Formula  Symmetry  Case  Theory  Remark  Result
Bi2OS2  P4/nmm  interstitial Ru, in the growth that favours it most  ML-r2SCAN+rVV10 with HSE06 band edges  further charges may be stable  defect formation enthalpy with the Fermi energy at midgap 1.99 eV
Bi₂BaO₄  C2/m  Cl-for-O substitution (Cl_O), growth conditions most conducive to defect formation  ML-r2SCAN+rVV10 with HSE06 band edges  further charges may be stable  defect formation enthalpy with the Fermi energy at midgap 0.97 eV
Mg₂SiO₄  Pnma  Al-for-Mg substitution (Al_Mg)  an ML model of the study of a defect (r2SCAN, against HSE06's band edges)  further charges may be stable  E_f(defect) at E_F = (E_V + E_C)/2 for the most favorable chemical potentials -0.24 eV
MgB₂C₂  Cmce  Mg monovacancy (V_Mg), growth conditions most conducive to defect formation  ML-r2SCAN with HSE06 band edges  further charges may be stable  defect formation enthalpy with the Fermi energy at midgap 1.64 eV
Nb₂Se₉  P-1  P-for-Se substitution (P_Se), growth conditions most conducive to defect formation  ML-r2SCAN+rVV10 with HSE06 band edges  further charges may be stable  defect formation enthalpy with the Fermi energy at midgap 0.99 eV
LiAg₂PS₄  I-4  H interstitial defect (Hᵢ)  an ML model of the study of a defect (r2SCAN, against HSE06's band edges)  further charges may be stable  E_f(defect) at E_F = (E_V + E_C)/2 for the most favorable chemical potentials 1.80 eV
Rb2Pb2Se3  Cc  Se on Pb's site, in the growth that favours it most  ML-r2SCAN+rVV10 with HSE06 band edges  further charges may be stable  defect formation enthalpy with the Fermi energy at midgap 0.98 eV
MgSe₂O₇  P-1  Mg self-interstitial (Mgᵢ), growth conditions most conducive to defect formation  ML-r2SCAN with HSE06 band edges  further charges may be stable  defect formation enthalpy with the Fermi energy at midgap 2.18 eV